Rough figures, taken from calculations and perturbed at random

When Ti on Hf's site next to Y on Hf's site in HfO2 (Pca21) is calculated with approximate hybrid DFT (HSE06), the ε(-2/-3) − Ev is 5.17 eV.
When Ge on Al's site next to Mg on Al's site in alpha-Al2O3 (R-3c) is calculated with approximate hybrid DFT (HSE06) (remark: some electrons of Ge_Al–Mg_Al(-3) may be the host's own), the ε(-2/-3) − Ev is 8.18 eV.